formula  functional  remark  Ev(β-Al1.25In0.25Ga0.5O3) - Ev(β-Al0.75Ga1.25O3) [eV]
β-Al1.25In0.25Ga0.5O3/β-(AlxGa1−x)2O3 (x = 0.375) heterojunction, (010) orientation, at the in-plane lattice constant of β-Al0.25Ga1.75O3  an ML model of a dielectric-dependent hybrid with spin–orbit coupling  this method failed a lab check  -0.2